Machine-learning estimates, not calculations

Crystal	Theory	Remark	Result
I4/mmm In(101) on R-3c Ni3C(01-12)	ML-estimated r2SCAN+rVV10	-	work of separation per unit area 3.06 J/m^2
Re(0001) on Sc-ended ScB2(11−21) (aluminium diboride structure)	ML-estimated r2SCAN+rVV10	this method has passed no lab check, and failed one on pairs that react	interface separation energy 2.97 J/m^2
body-centered cubic Mo(110)/high-temperature hexagonal BaAl₂O₄(0001) interface	ML-estimated r2SCAN+rVV10	this method failed a lab check: work of separation	work of separation per unit area 1.8 J/m^2
Cmc21 MoP2(111) on I41/amd YSi2(001)	ML-estimated r2SCAN+rVV10	-	work of separation per unit area 1.93 J/m^2
Fm-3m Ir(100) on P63/mmc K3Sb(0001)	ML-estimated r2SCAN+rVV10	this method failed a lab check: work of separation	work of separation per unit area 1.68 J/m^2
rhombohedral B₆P(011̄2)/hexagonal InN(101̄0) interface	ML-estimated r2SCAN+rVV10	-	work of separation per unit area 2.93 J/m^2
Pmmn Cu3Al(021) on Cmcm YGe(001)	ML-estimated r2SCAN+rVV10	-	work of separation per unit area 2.16 J/m^2
cubic RbBr(110)/cubic GaSb(110) interface	ML-estimated r2SCAN+rVV10	-	work of separation per unit area 0.23 J/m^2
orthorhombic Ag₃Sn(100)/orthorhombic BaZnOS(110) interface	ML-estimated r2SCAN+rVV10	this method failed a lab check: work of separation	work of separation per unit area 0.92 J/m^2
Pm-3m HoTl(110) on P-3m1 Ta2C(01-11)	ML-estimated r2SCAN+rVV10	-	work of separation per unit area 2.71 J/m^2
cubic Laves phase ZrW₂(100)/NaCl-type HoAs(100) interface	ML-estimated r2SCAN+rVV10	-	work of separation per unit area 2.46 J/m^2
body-centered cubic Nb(111)/cubic Ir(110) interface	ML-estimated r2SCAN+rVV10	-	work of separation per unit area 6.16 J/m^2
cubic TiC(100)/tetragonal CuBSe₂(110) interface	ML-estimated r2SCAN+rVV10	this method failed a lab check: work of separation	work of separation per unit area 0.72 J/m^2
CrB-type TaB(010)/D8m W₅Si₃(100) interface	ML-estimated r2SCAN+rVV10	-	work of separation per unit area 3.61 J/m^2
monoclinic Pd₇Se₂(001)/cubic Ge(110) interface	ML-estimated r2SCAN+rVV10	this method failed a lab check: work of separation	work of separation per unit area 2.4 J/m^2
cubic Fe(100)/cubic LaPt₂(110) interface	ML-estimated r2SCAN+rVV10	-	work of separation per unit area 2.6 J/m^2